# ML estimates for known or invented materials (not first-principles results)

Calculations on amorphous S₆₅Sb₆Si₁₂Te₁₇ with an ML model of a learned potential yield a density of 2.97 g/cc.

Calculations on amorphous Ge₁₁Se₆Te₈₃ with an ML model of a learned potential yield a density of 5.50 g/cc.

With an ML model of a learned potential, we obtain for amorphous As50Si9Te26Se15 a density of 4.58 g/cc.

With an ML model of a learned potential, we obtain for amorphous As₈S₂₇Sb₅Se₆₀ a density of 3.72 g/cc.

With an ML model of a learned potential, we obtain for amorphous Ga₀.₈₄Ta₀.₀₉Ti₀.₀₇O₁.₆₂₅ a density of 4.69 g/cc.

With an ML model of a learned potential, we obtain for As₂₆Ga₆₇Sb₇ glass a density of 4.93 g/cc.

Calculations on amorphous Mg₀.₅₅Al₀.₃₄Si₀.₁₁O₁.₂₈ with an ML model of a learned potential yield a density of 2.84 g/cc.

With an ML model of a learned potential, we obtain for amorphous Si₀.₅₄Ti₀.₃₁Y₀.₁₅O₁.₉₂₅ a density of 3.15 g/cc.

Calculations on amorphous Ta60Si31Sr9 oxide with an ML model of a learned potential yield a density of 5.36 g/cc.

With an ML model of a learned potential, we obtain for amorphous Ge₃₉Se₃₀Te₃₁ a density of 4.84 g/cc.

With an ML model of a learned potential, we obtain for amorphous As₂₂Ge₁₁Si₁₉Te₄₈ a density of 4.65 g/cc.

With an ML model of a learned potential, we obtain for amorphous As₁₈Se₄₉Te₃₃ a density of 4.81 g/cc.